Estimated by a model fitted to DFT

At the ML-estimated r2SCAN+rVV10 level, Pm3̄m KMgF₃(100)/I4̄2d ZnSiAs₂(100) shows a work of separation of 0.24 J/m².
At the ML-estimated r2SCAN+rVV10 level, Mo(110) deposited on layered boron nitride-type BN(0001) (remark: this method failed its lab check) shows a work of separation of 1.04 J/m².